Estimated by a model fitted to DFT

crystal & functional & work of separation [J/m²] \\
\hline
Co$_{2}$B(101) [I4/mcm]/TaS$_{3}$(10$\bar{1}$) [P2$_{1}$/m] interface & ML-estimated r2SCAN+rVV10 & 1.49 \\